Output of a DFT surrogate (not simulated directly).

ML-HSE run on hexagonal CrSi2 (space group P6222), P-on-Si substitution (PSi) (remark: further charges may be stable) finished: ε(+/0) − E_v = 1.10 eV
ML-r2SCAN and r2SCAN+rVV10 run on Rb5Mg4Sn2As5P2 (space group P-1) finished: ε_inf = 6.57
ML-r2SCAN+rVV10 run on double-layer BaGeTe3 (remark: this method failed a lab check) finished: W_sep = 0.312 J m-2
ML-r²SCAN run on rhombohedral Co9W2Sc (space group R-3m) finished: formation energy = 0.07 eV/atom
ML-r²SCAN run on RhGaO3 (space group P63/m) finished: direction-averaged phonon thermal conductivity of the isotopically pure crystal at 300 K from the Boltzmann transport equation with r2SCAN = 37 W m-1 K-1
ML-r²SCAN run on amorphous ZrO2 with a LaZn overlayer (remark: a learned potential made the glass) finished: unrelaxed W_sep = 3.42 J m-2
ML-r2SCAN+rVV10 with HSE06 band edges run on In(101) on PbO(001) (litharge structure) finished: electron Schottky barrier = 0.74 eV
ML-r²SCAN run on a-SiO2/a-HfO2 (oxide layer: 50% Po + 50% Sr) (remark: a learned potential made the glass; this method failed a lab check; the HfO2 is largely crystalline) finished: ΔV_T = -1.093 V
ML-r²SCAN run on orthorhombic GaAu3BaS4 (space group Pnna) finished: formation energy = -0.85 eV/atom
ML-r²SCAN run on cubic Ta3Cu6Cl13 (space group Fm-3m), (100)-oriented surface finished: surface energy per unit area = 0.07 J m-2
ML-GGA-PBEsol run on trigonal RuRh3H16Al4 (space group P3m1) finished: bulk resistivity at room temperature = 28.9 μΩ·cm
ML-r2SCAN+rVV10 run on Ti5Si4(101) [P41212] grown on CoSi2(111) [Fm-3m], lattice match 2 (remark: this method failed a lab check) finished: ideal work of separation = 3.28 J m-2
ML-r2SCAN+rVV10 run on amorphous Ga2O3–SnO2 (37.9 mol% Ga2O3, 62.1 mol% SnO2) (remark: a learned potential made the glass) finished: density = 6.01 g/cm^3
ML-r²SCAN run on amorphous ZrO2 with a Ca3Ta overlayer (remark: a learned potential made the glass; this method failed a lab check) finished: effective gate work function φ_m,eff = 3.54 eV
ML-r²SCAN run on orthorhombic Sn3MoTa6Hf2 (space group Cccm), (110)-oriented surface finished: work function φ = 4.18 eV
ML-r²SCAN run on B34Co24Ni22Fe20 glass (remark: a learned potential made the glass) finished: density = 7.64 g/cm^3